monoclinic Zr2Mg5O8F2 (space group P2_1/c), T/K = 300 by ML-r2SCAN => four-phonon percentage of the total scattering rate of heat-carrying phonons 8
hexagonal CuCo3Zr2 (space group P6_3/mmc) by ML-r2SCAN => mean-field transition temperature TMF 1213 K
tetragonal Bi2GaCrAs2F18 (space group I4mm) by ML-r2SCAN+U => mh* (ab plane) 10 m₀
trigonal Sn3In3ZnMg2Sb9 (space group P3m1) by ML-r2SCAN+rVV10 => imaginary dielectric function ε2 (interband only) at 1.5 eV 11
La4Pd3Sn4 (space group Pmm2) by ML-r2SCAN => imaginary dielectric function ε2 (interband only) at 1.25 eV 23
tetragonal ZnNdSbO (space group P4/nmm) by ML-r2SCAN shifted to the HSE06 gap => nc(589 nm) 3.5
rhombohedral In3SnNa3O8 (space group R-3m) by ML-r2SCAN => mh* (ab plane) 2.7 m₀
monoclinic PGa2Te6 (space group C2/m) by ML-r2SCAN+rVV10 => C44 12 GPa
cubic NpInBa2O6 (space group Fm-3m) by ML-r2SCAN+U => phonon free energy at 600 K -109 meV per atom
trigonal ZrBaTeO6 (space group P312) by ML-HSE06 => index of refraction 1.8
tetragonal BiCaO2F (space group P4/nmm) by ML-r2SCAN+rVV10 and r2SCAN => E_bind of the hole polaron 158 meV
BaLaIrGe3 (space group Fmmm) by ML-r2SCAN => transverse wave speed cT 2.2 km/s
Fm-3m LaN(100) on P-3m1 CaMg2As2(0001) by ML-r2SCAN+rVV10 => potential step due to the interface dipole -1.2 eV
La8Zn4MoAs6 (space group I4/mmm) by ML-r2SCAN+rVV10 => imaginary dielectric function ε2 (interband only) at 0.75 eV 22
tetragonal PtInCu2La (space group P4/nmm) by ML-r2SCAN => formation energy with SOC -0.5 eV/atom
rhombohedral Zn6Ba2GeB (space group R-3m) by ML-r2SCAN => luminous transmittance T_lum for a 10 nm thin film 25 %